Surrogate-model predictions.

[ML-r²SCAN+rVV10 with HSE06 band edges] orthorhombic Ca2Sn(100) covered by hexagonal Os(0001) (remark: this method failed a lab check): electron Schottky barrier = 0.04 eV
[ML-r²SCAN+U] NiNb2O6 [P42/mnm]: rigidity modulus = 92 GPa
[ML-r2SCAN] C15H8BrNS2 [P-1]: static dielectric constant = 4.47
[ML-r²SCAN with hybrid band edges] a-Al0.8Mg0.2O1.2N0.13/GaN insulator-semiconductor interface (remark: a learned potential made the glass; this method failed a lab check): conduction-band edge of Al0.8Mg0.2O1.2N0.13 above that of GaN = 2.08 eV
[ML-r²SCAN+rVV10] TiSi2(001) (Fddd) grown on tetragonal AgGaTe2(110) (remark: this method failed a lab check): work of separation per unit area = 1.21 J m-2
[ML-r2SCAN] ErS on InGaAs2(001): interfacial energy per unit area (γ_int) = 0.14 J m-2
[ML-r2SCAN] a-Al0.6Mg0.4OxNy (N/(N+O) = 0.17) (remark: a learned potential made the glass): energy of formation (E_form) = -2.63 eV atom⁻¹
[ML-r2SCAN] LaLuSi2Se6 [R3]: ε∞ (r2SCAN) = 6.07
[ML-HSE06] HfNb2O6 [P21/c]: formation energy from the elements = -2.95 eV atom⁻¹
[ML-r²SCAN+rVV10 with HSE06 band edges] YF3(010) (β-YF3 structure)–Ba(110) interface: electron Schottky barrier = 1.95 eV
[ML-r2SCAN] Ba impurity in Al at T = 800 K: ΔG_seg at grain boundaries = -2.21 eV
[ML-r²SCAN+rVV10] MoB(112) (α-MoB structure)–Rh(111) interface (remark: this method failed a lab check): interface separation energy = 4.86 J m-2
[ML-r²SCAN+rVV10] rhombohedral Sb(0001) grown on cubic Cu3VSe4(100) (remark: this method failed a lab check): work of separation per unit area = 0.60 J m-2
[ML-r2SCAN] Sc4NiAu3 [P4/mmm]: bulk modulus B0 = 116 GPa
[ML-r²SCAN+rVV10 with HSE06 band edges] ZrSiO4(101) (zircon structure)–V(110) interface: electron Schottky barrier = 1.88 eV
[ML-r²SCAN+rVV10 with HSE06 band edges] 1L-Bi2Te3 contacted by Bi(01-12) (remark: this method failed a lab check): electron Schottky barrier = -0.65 eV
[ML-r2SCAN] Na4Mg8H20Pt [P4/m]: ε∞ = 3.93
[ML-RPBE] (001) NbPd2 surface [I4/mmm]: RPBE-calculated hydrogen adsorption energy ΔE_H* = -0.17 eV
[ML-r²SCAN+rVV10] BaLa2S4 [Pnma]: rigidity modulus = 27.4 GPa
[ML-HSE06] a-Si0.46Mg0.35Al0.12La0.07O1.555 (remark: a learned potential made the glass): estimated band gap Eg including band-tail states = 5.51 eV
[ML-r²SCAN with HSE06 band edges] YSc3Se6 [P21/m], W-for-Sc substitution (remark: further charges may be stable): acceptor level (0/−) above Ev = 1.23 eV
[ML-r2SCAN] V12Si3P [Pmmm], (011) surface: surface energy σ = 2.65 J m-2
[ML-r²SCAN with hybrid band edges] a-P0.6Al0.4O2.1/1L-WSe2 insulator-semiconductor interface (remark: a learned potential made the glass; this method failed a lab check): conduction-band edge of P0.6Al0.4O2.1 above that of WSe2 = 2.03 eV
[ML-r²SCAN with HSE06 band edges] K2SrMo2O8 [R-3m], native O interstitial, growth conditions most conducive to defect formation (remark: further charges may be stable): formation energy with the Fermi level at midgap = 2.23 eV